Surrogate-model predictions

P on Hf's site next to P on Hf's site in monoclinic HfO2 (space group P21/c) was studied in estimated HSE06, where its binding energy (> 0 is attractive) for P_Hf^{1-} + P_Hf^{1+} → (P_Hf-P_Hf)^{0} equals 1.29 eV.